Estimated by a model fitted to DFT

- film of ScGe2 (010) [Cmcm] on RbLuO2 (0001) [R-3m]: ML-estimated r2SCAN+rVV10 (remark: this method failed a lab check: work of separation) work of separation 0.5 J/m²
- Sn (100)/Ti-ended Ti3AlC2 (0001): ML-estimated r2SCAN+rVV10 (remark: this method has passed no lab check, and failed one on pairs that react) work of separation 3.3 J/m²
- film of HfIr3 (111) [Pm-3m] on V2GaC (0001) [P6_3/mmc]: ML-estimated r2SCAN+rVV10 work of separation 6.6 J/m²
- Fm-3m YP(100) on P4/mmm NbIr(101): ML-estimated r2SCAN+rVV10 work of separation 2.4 J/m²